Task: estimate the ML-r²SCAN result for vanadium silver sulfide (V₂Ag₅S₅) (No. 156).
Answer: optical reflectivity R at 450 nm 33.2 %

Task: estimate the ML-r²SCAN result for cadmium copper oxide (CdCu₃O₄) (No. 156).
Answer: transverse sound velocity 2.15 km/s

Task: estimate the ML-r²SCAN+U result for Ca2CrH6 (P-1).
Answer: maximum phonon gap width Δω_max 414 cm-1

Q: What does ML-r²SCAN shifted to the HSE06 gap with spin–orbit coupling give for lithium hafnium titanium oxide (Li₂Hf₂Ti₂O₉) (No. 165)?
A: The maximum theoretical PV efficiency for a 0.5-micrometer-thick absorber (direct absorption only) is 0.0 %.